O₄Sr₂Zr (space group #139); ML-r2SCAN+rVV10 (remark: without LO-TO splitting); highest optical phonon frequency at Γ: 647 cm⁻¹
Gd₂Mo₃O₁₂ (space group #198); ML-r2SCAN (remark: without LO-TO splitting); highest optical phonon frequency at Γ: 983 cm⁻¹
Ir₆Ru₂V (space group #12); ML-r2SCAN (remark: without LO-TO splitting); highest optical phonon frequency at Γ: 248 cm⁻¹
NiO₇W₂ (space group #205); ML-r2SCAN+U (remark: without LO-TO splitting); highest optical phonon frequency at Γ: 1043 cm⁻¹
stillwellite-type BBaO₅P; ML-r2SCAN (remark: without LO-TO splitting); highest optical phonon frequency at Γ: 1239 cm⁻¹
Mg2WCu3As4 (space group P-42m); ML-HSEsol (remark: without LO-TO splitting); highest optical phonon frequency at Γ: 299 cm⁻¹
Ac₂Li₈O₁₀Pd (space group #12); ML-r2SCAN (remark: without LO-TO splitting); highest optical phonon frequency at Γ: 680 cm⁻¹
BaY3BeAgTe7 (space group P21/c); ML-r2SCAN (remark: without LO-TO splitting); highest optical phonon frequency at Γ: 392 cm⁻¹
HgO₄Tl₃ (space group #221); ML-PBEsol+U (remark: without LO-TO splitting); highest optical phonon frequency at Γ: 379 cm⁻¹
HfP₆Sr₃Th₂ (space group #12); ML-r2SCAN+rVV10 (remark: without LO-TO splitting); highest optical phonon frequency at Γ: 300 cm⁻¹
SrScAl3O7 (space group Cmm2); ML-r2SCAN (remark: without LO-TO splitting); highest optical phonon frequency at Γ: 930 cm⁻¹
MoO₃ (space group #12); ML-r2SCAN+rVV10 (remark: without LO-TO splitting); highest optical phonon frequency at Γ: 1025 cm⁻¹